Machine-learning estimates, not calculations

Compound	Method	Remark	Result
film of LaOF (001) [P4/nmm] on Co3O4 (100) [Fd-3m]	estimated r2SCAN+rVV10	-	ideal work of separation (W_sep) 1.9 J/m2
P63/mmc Be(0001) on P4/nmm PaAs2(001)	estimated r2SCAN+rVV10	-	ideal work of separation (W_sep) 1.6 J/m2
film of NdB6 (111) [Pm-3m] on Li2PdO2 (011) [Immm]	estimated r2SCAN+rVV10	this method failed a lab check: work of separation	ideal work of separation (W_sep) 1.1 J/m2
film of CuAu (110) [P4/mmm] on TiC (100) [Fm-3m]	estimated r2SCAN+rVV10	-	ideal work of separation (W_sep) 2.3 J/m2
film of In (101) [I4/mmm] on W (100) [Im-3m]	estimated r2SCAN+rVV10	-	ideal work of separation (W_sep) 3.6 J/m2
Fm-3m KF(100) on I-42m Cu2ZnGeSe4(001)	estimated r2SCAN+rVV10	-	ideal work of separation (W_sep) 0.3 J/m2
film of Ni3S2 (10-11) [R32] on SrTiN2 (001) [P4/nmm]	estimated r2SCAN+rVV10	this method failed a lab check: work of separation	ideal work of separation (W_sep) 1.6 J/m2
film of Ni3C (10-14) [R-3c] on Mo3Si (100) [Pm-3n]	estimated r2SCAN+rVV10	-	ideal work of separation (W_sep) 5 J/m2
film of Ru7B3 (11-20) [P63mc] on HgCdTe2 (100) [P-4m2] [zincblende (110)]	estimated r2SCAN+rVV10	this method failed a lab check: work of separation	ideal work of separation (W_sep) 2.1 J/m2
film of Pd7Se2 (001) [P21/c] on VIr3 (100) [Pm-3m]	estimated r2SCAN+rVV10	-	ideal work of separation (W_sep) 4.2 J/m2
interface between Hf (0001) and Na2O (110)	estimated r2SCAN+rVV10	this method failed a lab check: a work of adhesion's change between two substrates	separation work 2 J/m2
Pm-3m VRh3(111) on P63/mmc Ta2AlC(0001)	estimated r2SCAN+rVV10	-	ideal work of separation (W_sep) 5.8 J/m2